Approximate values: calculated results with some random noise added.

Note that the approximate r2SCAN ΔE_m ([0 0 1] direction) for migration of the La_Hf–Va_Hf pair in HfO2 (hafnium dioxide) (P2_1/c, monoclinic, q = -5) is 2.98 eV.
In the approximate HSE06 description of migration of the Ta interstitial in ZnO (zinc(II) oxide) (P6_3mc, wurtzite, q = +3) (remark: In r2SCAN a form with the displaced host atom further from the guest, or the host further rearranged, lies up to 0.6 eV below the lowest compact form; In r2SCAN, at the highest saddle, a mostly filled level lies 0.18 eV above the host's conduction edge, so with that method's gap the defect may not hold this charge there), the migration energy barrier E_m parallel to the (0 0 1) plane is 1.56 eV.
As for migration of the Nb_Ti–Va_Ti pair in TiC (titanium monocarbide) (Fm-3m, rock-salt) (remark: The search reached its limit of time before it had tried every likely hop, so a lower path is likelier than usual; The C atoms round a vacancy of Ti can bond to each other in many ways, of which a search meets only some), the E_m (3D) with approximate r2SCAN comes out at 7.56 eV.
Turning to migration of the N interstitial in HfO2 (hafnium dioxide) (P2_1/c, monoclinic, q = -3) (remark: The r2SCAN search in 96 sites also met a path whose top is at only about 1.3 eV), the approximate r2SCAN migration energy barrier E_m parallel to the (1 0 0) plane amounts to about 2.95 eV.
In this work, the ΔE_m ([0 0 1] direction) for migration of the Zr interstitial in Si2N2O (disilicon dinitride oxide) (Cmc2_1, orthorhombic, q = +2, unpaired electrons: 2) at the approximate r2SCAN level is about 1.23 eV.
The approximate HSE06 result for the ΔE_m ([1 0 0] direction) of migration of the As interstitial in ordered Hf0.5Zr0.5O2 (Pc, ordered ferroelectric, q = +5) is about 3.18 eV.
According to approximate r2SCAN, the E_m (3D) for migration of the Pd interstitial in MgO (magnesia) (Fm-3m, rock-salt, q = +2) equals 1.11 eV.
Note that the approximate r2SCAN E_m (3D) for migration of the Ag interstitial in ZrO2 (zirconium oxide) (P2_1/c, monoclinic, q = +1) is about 2.31 eV.
For a system consisting of migration of the S_Se–Va_Se pair in ZnSe (zinc(II) selenide) (F-43m, zinc-blende, q = 0), the approximate r2SCAN E_m (3D) is about 2.2 eV.
